This document contains no calculations or measurements, only machine-learned estimates of what each named method would give. Some random noise has been added.

The table lists the ML-r2SCAN meta-GGA minimum segregation energy (interface minus semiconductor interior, at the most favourable site) for a single Ni interstitial at the plane of contact between niobium digermanide and germanium(110) (remark: an idealized interface) as -1.6 eV.
The table lists the ML-HSE06 hybrid DFT binding energy (positive if they attract) (between neutral defects) for a defect pair of substitutional Sr and interstitial N in diamond cubic Si as 2.64 eV.
Entry for bismuth(0001) in contact with TaN-ended tungsten carbide-structured tantalum nitride (10-11) across an interface containing 2.00 ML of C (remark: this method has passed no lab check, and failed one on pairs that react): ML-r2SCAN+rVV10 relaxed work of adhesion = 0.58 J m⁻².
Note that the ML-HSE06 hybrid DFT Eb (neutral defects, > 0 is attractive) for the vacancy–Sn complex (V_Sb–Sn_Ga) in GaSb is about 1.2 eV.
The ML-HSE06 hybrid DFT result for the binding energy (positive if they attract) (between neutral defects) of a ruthenium interstitial paired with substitutional bismuth on the selenium site (Ru_i–Bi_Se) in 2H-tungsten diselenide is 1.1 eV.
In this work, the binding energy of the complex (energy released on pairing) for neutral pair from neutral constituents for a complex of Ca-site Ge and F-site H in fluorite calcium fluoride at the ML-HSE06 hybrid DFT level is 4.45 eV.
As for the Cu_i defect placed at the vanadium disilicide (CrSi2 type)-on-germanium(111) interface (remark: an idealized interface), the interfacial dopant segregation energy with ML-r2SCAN meta-GGA comes out at about -1.3 eV.
Property: bulk-to-interface transfer energy (dopant energy at the best interface site minus that in the semiconductor); system: the zirconium digermanide/silicon(001) heterointerface hosting an interstitial Al atom (remark: an idealized interface); ML-r2SCAN meta-GGA value: -1.6 eV.
We report the ML-HSE06 hybrid DFT Eb (positive means attraction) for neutral pair from neutral constituents for In on the Al site neighboring vanadium in an interstitial position in alpha-Al2O3 as 1.1 eV.
